{"formula": "TiOs on 4H-SiC(000-1)", "xc": "ML-r2SCAN with HSE06 band edges", "remark": "this method failed a lab check", "φBn [eV]": 1.7}
{"formula": "LaAgSeSO8", "sg": "P1", "xc": "ML-DFT-r2SCAN", "static k value": 10}
{"formula": "melt-quenched amorphous 37HfO2·32ZrO2·31MgO", "xc": "ML-r2SCAN+rVV10", "remark": "a learned potential made the glass", "formation energy [eV/atom]": -3.5}
{"formula": "P63/mmc Ti2GaN(0001) on Fm-3m RbBr(100)", "xc": "ML-r2SCAN+rVV10", "remark": "this method failed a lab check", "work of separation W_sep [J/m²]": 0.5}
{"formula": "AgMg2AlSe4", "sg": "I-42m", "case": "Ti-for-Mg substitution (TiMg), defect formation energy minimized over growth conditions", "xc": "ML-r2SCAN+rVV10 with HSE06 band edges", "remark": "further charges may be stable", "formation energy for EF in the middle of the band gap [eV]": 1.3}
{"formula": "melt-quenched amorphous Si0.66Al0.22Y0.12O1.619N0.141", "xc": "ML-DFT-r2SCAN", "remark": "a learned potential made the glass", "formation energy [eV/atom]": -2.9}
{"formula": "Cu3Mo3Se2O16", "sg": "P2/c", "case": "(111)-oriented surface", "xc": "ML-r2SCAN+U", "surface energy [J/m²]": 0.4}
{"formula": "Mn3Ru", "sg": "Fm-3m", "case": "neutral Ru-site vacancy (VRu), Ru-rich chemical potentials", "xc": "ML-DFT-r2SCAN", "E_f [eV]": 1.9}
{"formula": "β-Al0.5In0.25Ga1.25O3/β-AlIn0.25Ga0.75O3 heterostructure, pseudomorphic on β-Ga2O3(010)", "xc": "an ML model of a dielectric-dependent hybrid with spin–orbit coupling", "remark": "this method failed a lab check", "Ev(β-Al0.5In0.25Ga1.25O3) - Ev(β-AlIn0.25Ga0.75O3) [eV]": 0.2}
{"formula": "In0.125Al0.625Ga0.25As/Al0.375Ga0.625As0.9375P0.0625 heterostructure, pseudomorphic on GaAs(110)", "xc": "ML-HSE06 with spin–orbit coupling", "remark": "this method failed a lab check", "Ec(Al0.375Ga0.625As0.9375P0.0625) - Ec(In0.125Al0.625Ga0.25As) [eV]": 0.1}
{"formula": "NaBiP4O12", "sg": "P2_1/m", "case": "evaluated at temperature T = 300 K", "xc": "ML-DFT-r2SCAN", "isotopically pure lattice thermal conductivity [W/m·K]": 1.2}
{"formula": "MgB2 deposited on H-terminated diamond(110)", "xc": "ML-DFT-r2SCAN", "interfacial energy per unit area (γ_int) [J/m²]": 0.9}